Rough figures, taken from calculations and perturbed at random.

System: Sn_Ga or Sn_In at the In₀.₂₅Ga₀.₇₅As/GaAs(001) interface (1.56·10¹⁴ at./cm²); functional: approximate HSE06; energy relative to the main interface site (in place of Ga, in the interior of GaAs): about 0.04 eV.
Note that the approximate HSE06 transition level below conduction band (0/-1) for a N substitutional on O paired with a N substitutional on O (NO–NO) in cuprite (Cu₂O) is 1.3 eV.
Within approximate HSE06 with spin–orbit coupling, the hole barrier from the first layer into the second for InₓAl₁₋ₓAs (x = 0.0625)/AlₓGa₁₋ₓAs (x = 0.875) (substrate: AlP₀.₇₅Sb₀.₂₅(110)) comes to about 0.04 eV.
For reference, the approximate r2SCAN+rVV10 with HSE06 band edges conduction offset (film less substrate) for the C2/m MnPS₃ (001)/F-43m ZnTe (110) heterojunction is -0.82 eV.
Approximate r2SCAN+rVV10 with HSE06 band edges hole barrier for monolayer GeSe supported on NiAl (110) (remark: the sheet didn't stay whole; this method failed a lab check: a barrier's change between two contacts, against spectra): 1.06 eV.
For a Si substitutional on La paired with a vacant O site (SiLa–VO) in hexagonal La₂O₃ (P-3m1, trigonal), approximate HSE06 gives the metastable transition level below conduction band (0/-1) as about 1.17 eV.
The approximate r2SCAN functional places the top of the highest hop in which the guest moves for diffusion of Ti-site Pd via Ti vacancies in rock-salt TiN at about 0.3 eV.
Estimated segregation energy (from the interior of Si) for Na_i at the Si/Si₀.₇₅Ge₀.₂₅(001) heterointerface (0.83·10¹⁴ at./cm²) (remark: the alloy is an ordered stand-in) (approximate r2SCAN): -0.14 eV.
